# Output of a DFT surrogate for materials that may not exist (not simulated directly)

compound, symmetry, method, remark, estimated direct band gap [eV]
CsK2NaSn4, Pnma, ML-HSE06, -, 1.32
Rb2MoOF5, I4mm, ML-r2SCAN+U, -, 2.79
Hg3Ga2S6, R3, ML-r²SCAN, -, 1.20
CdSi2O5, P21/c, ML-r2SCANh, -, 5.05
NdMoN3, Pna21, ML-r2SCANh, 4f levels left out, 2.02
Ac6AgIn3S2Se12, P3, ML-r2SCANh, -, 2.59
SrMgSi2S6, C2/c, ML-HSE06, -, 3.81
LaBe3AlN4, P-1, ML-r²SCAN, -, 2.53
NiCaMnWO6, P-3m1, ML-r2SCAN+U, -, 2.50
Nd4Lu2Te3O6, Cm, ML-HSE06, 4f levels left out, 2.36
Ra3Zr2Fe3IrO18, P312, ML-HSE06, -, 1.62
RaBiO3, C2/m, ML-HSEsol, -, 1.76